# Learned estimates of DFT results for real and hypothetical materials

When Al0.125Ga0.875Sb/ZnS0.0625Te0.9375 on InP(110) is calculated with ML-HSE06 with spin–orbit coupling (remark: this method failed a lab check), the barrier height for holes going from the first layer to the second layer is 0.89 eV.
When the junction between AlAsSb (Sb content 87.5%) and AlAsSb (Sb content 81.25%), coherently strained to (001)-oriented InP is calculated with ML-HSE06 with spin–orbit coupling (remark: this method failed a lab check), the barrier height for holes going from the first layer to the second layer is 0.06 eV.
When the junction between In0.625Al0.375As0.5Sb0.5 and InAlAs (In content 62.5%), coherently strained to (001)-oriented GaAs0.125Sb0.875 is calculated with ML-HSE06 with spin–orbit coupling (remark: this method failed a lab check), the barrier height for holes going from the first layer to the second layer is 0.39 eV.
We ran ML-HSE06 with spin–orbit coupling on CdS/In0.6875Al0.3125As0.1875P0.8125 on In0.375Al0.625As(001) (remark: this method failed a lab check) and found that its barrier height for holes going from the first layer to the second layer is -0.91 eV.